Learned estimates of DFT results (not calculations).

ML-HSE06 predicts that AgLiRb4Sb2Br6Cl6 [C2/c] has an estimated energy band gap of 2.79 eV. ML-HSE06 predicts that Hf2AuAgS4 [P-42m] has an estimated energy band gap of 0.90 eV. ML-HSE06 gives C2H2Cu3I2N3 [I4/m] an estimated energy band gap of 3.19 eV. ML-HSE06 gives BeO2 [P-421m] an estimated energy band gap of 5.80 eV. ML-HSE06 predicts that Th3P4-type Th3Sb4 has an estimated energy band gap of 0.24 eV. ML-HSE06 gives Ni2RuY2 [I4/mmm] an estimated energy band gap of 0.00 eV. ML-HSE06 predicts that AuPd5P [P4/mmm] has an estimated energy band gap of 0.00 eV. ML-HSE06 gives EuBrTi [Pnma] an estimated energy band gap of 0.00 eV. ML-HSE06 predicts that Sr3Cs4F10 [I4/mmm] has an estimated energy band gap of 7.92 eV. ML-HSE06 predicts that ZrMg2Te4 [Cmmm] has an estimated energy band gap of 0.66 eV. ML-HSE06 gives Ca5Bi3Cu [Cmcm] an estimated energy band gap of 0.18 eV. ML-HSE06 gives Ta2PtSe6 [Cc] an estimated energy band gap of 0.03 eV. ML-HSE06 predicts that InTaSr6N6 [P2/m] has an estimated energy band gap of 1.15 eV. ML-HSE06+D3 predicts that Au3KGeS4 [Pbca] has an estimated energy band gap of 2.67 eV. ML-HSE06 gives InKCs2As2 [Ibam] an estimated energy band gap of 1.34 eV. ML-HSE06 gives Rh2CaSr3O10 [P3] an estimated energy band gap of 1.58 eV.